## Ir(001) on PbF2(110) (fluorite structure)
ML-r2SCAN+rVV10 results
remark: this method failed a lab check
work of separation W_sep: 0.86 J m-2

## Zn(0001)/Y2SiO5(001) (X2 oxyorthosilicate structure)
ML-r2SCAN+rVV10 results
remark: this method failed a lab check
work of separation W_sep: 0.79 J m-2

## Rh(001)/SrF2(110) (fluorite structure)
ML-r2SCAN+rVV10 results
remark: this method failed a lab check
work of separation W_sep: 0.64 J m-2

## Na(110)/CdF2(110) (fluorite structure)
ML-r2SCAN+rVV10 results
remark: this method failed a lab check
work of separation W_sep: 1.64 J m-2